Machine-learning estimates, not calculations

* HfO2 in Pca21, complex of Li in place of one Hf atom and Mn on the Hf site: ML-predicted HSE06 binding energy (positive if they attract) (Fermi level at the host's own trapped hole's level) 0.06 eV
* 4H-SiC in P63mc, Sb_C-Co_i pair: ML-estimated HSE06 (remark: shallow levels aren't counted) +1/0 level, VBM-referenced 2.43 eV
* h-BN in P63/mmc, S atom occupying a N site next to interstitial Fe: ML-estimated HSE06 (remark: shallow levels aren't counted) thermodynamic 0/-1 level above the valence band 4.16 eV
* diamond cubic Si in Fd-3m, interstitial Fe next to interstitial Li: surrogate HSE06 (remark: shallow levels aren't counted) location of ε(+2/+1) above the valence band edge 0.31 eV
* β-Ga2O3 in C2/m, interstitial K atom directly beside the Mo-on-Ga substitution: ML-HSE06 pair binding energy at total charge +4 -1.02 eV
* α-quartz SiO2 in P3221, nearest-neighbor pair of a H atom at an interstitial site and Be in place of one Si atom: ML-HSE06 energy gain upon Be_Si(-1) + H_i(+1) → Be_Si–H_i(0) 2.51 eV
* ZrO2, +1 state of vacancy-mediated I_O (V_O partner), monoclinic: ML-estimated r2SCAN migration barrier 2.82 eV
* alpha-Al2O3 in R-3c, Ca_Al-P_O complex: surrogate HSE06 (remark: shallow levels aren't counted) +4/+3 ionization level above the VBM 1.55 eV
* 2H-WSe2 in P63/mmc, nearest-neighbor pair of a Zr atom occupying a W site and Zn substituting for W: surrogate HSE06 binding energy of the pair in charge state -1 0.68 eV
* GaN in P63mc, interstitial cobalt diffusion, wurtzite, charge 0: ML-r2SCAN migration energy 0.67 eV
* Sc2O3, Zr_int, q = +4, bixbyite: ML-predicted HSE06 migration barrier 2.32 eV
* MoS2, +2 state of Re interstitial, bulk 2H: ML-r2SCAN rate-limiting migration barrier 1.44 eV
* wurtzite BeO in P63mc, complex of Li at an interstitial site and C on the O sublattice at nearest-neighbour separation: ML-HSE06 (remark: shallow levels aren't counted) ε(+4/+3) above the valence band maximum 0.88 eV
* bixbyite In2O3 in Ia-3, single Mg atom replacing In and O at an interstitial site on neighbouring sites: ML-estimated HSE06 binding energy (positive if they attract) (Mg_In(0) + O_i(+1) → Mg_In–O_i(+1)) 1.58 eV
* wurtzite AlN in P63mc, P on Al's site next to interstitial Li: surrogate HSE06 binding energy (positive if they attract) (P_Al(+2) + Li_i(+1) → P_Al–Li_i(+3)) -1.03 eV
* wurtzite ZnO, Cu_i defect directly beside La substituting for Zn: surrogate HSE06 equilibrium binding energy at the valence band's top -0.92 eV
* MgO in Fm-3m, interstitial Na diffusion, rock-salt, charge +1: ML-estimated r2SCAN migration barrier 1.03 eV
* HfZrO4 in Pc, As substituting for O directly beside the Co interstitial, an ordered alloy: ML-estimated HSE06 binding energy, neutral complex from neutral partners 2.51 eV
* orthorhombic Si2N2O, P-on-Si substitution with one Ba atom in place of a host Si atom as its nearest neighbour: ML-predicted HSE06 binding energy (positive if they attract) (Fermi level at the valence band's top) 0.32 eV
* InGaZnO4, interstitial Ta atoms carrying total charge +4, ordered crystalline: ML-predicted r2SCAN diffusion barrier 1.37 eV
* β-Si3N4 in P63/m, As_Si-Fe_Si pair: surrogate HSE06 binding energy evaluated at the conduction band's bottom -1.67 eV